Output of a DFT surrogate:

Compound & Space group & System & Functional & Remark & Result \\
\hline
Y3Ni2Ga9 & P-4m2 & - & ML-r2SCAN & probably metallic, and in good metals electrons carry most of the heat & κ_ph,min 0.86 W m-1 K-1 \\
La12NiTe2S3Br15 & Cmcm, No. 63 & - & ML-r2SCAN & - & D_calc 5.01 g/cc \\
Co(SiH4N2S)2(SSiN)2 & Cm, No. 8 & - & ML-r²SCAN+rVV10 and HSE06 & - & total infrared intensity 12503 km/mol \\
Ta4Ru3 & R-3m, No. 166 & - & ML-r2SCAN & - & mean acoustic wave velocity 2.86 km s⁻¹ \\
PrMnGe & P4/nmm, No. 129 & - & ML-r2SCAN & - & longitudinal sound velocity v_L 4.54 km s⁻¹ \\
TlInBi2F12 & P2/m, No. 10 & - & ML-r2SCAN & - & E_coh 3.67 eV per atom \\
KRbEu2P8O24 & P2_1/c, No. 14 & 300 K & ML-r²SCAN+U & - & median heat-carrier lifetime 5.4 ps \\
Ta14NbAg & Cmmm & - & ML-r2SCAN & - & bulk resistivity × electron mean free path 8.4 ×10⁻¹⁶ Ω m² \\